Estimated by a model fitted to DFT

crystal & symmetry & case & method & remark & result \\
\hline
2H-WS2 & P63/mmc & Ca on W's site next to interstitial F & ML-estimated HSE & shallow levels aren't counted & (-/2-) double acceptor level above the valence band 0.88 eV \\
diamond cubic Si & - & palladium on a lattice site paired with phosphorus on a lattice site (Pd$_{\mathrm{Si}}$–P$_{\mathrm{Si}}$) & ML-HSE & - & E$_{bind}$ for n-type limit, E$_F$ = E$_c$ (positive means attraction) 0.98 eV \\